Estimates, from a fitted model

# ML-estimated elastic constant c11 [GPa]; ML-estimated heat conductivity [W/(m K)]; ML-estimated melting temperature [K]
Be₃FeGe₂O₈, 260 5.1 1677
GaHgKSb₂, 57 1.07 776
Nb₀.₁Mo₀.₉, 456 105 2686
KAg3I3Cl, 26.4 0.170 678
Fe₂.₉₂₅Ca₀.₀₈₁Mg₀.₀₆₆₉Zn₀.₀₀₂₁Al₁.₉Si₃O₁₂ (#230), 302 4.39 1737
PdSiZr, 267 8.1 2115
F₀.₈Er₆.₃₂W₀.₇₉₂Mo₀.₀₈₈, 92 1.13 1543
ZrAs2O7, 164 5.6 1584
Al2Ge3Ni3O12, 310 5.3 1899
Al2V, 203 13.6 1702
SrPdF6, 56 1.39 857
OSi, 130 15.9 1144
GaCu3, 154 126 1128
Mn3Sc3Si5Ru7, 326 6.7 1806
MgO₉Sb₂Sr₃, 229 2.72 1987
AuIn, 92 63 763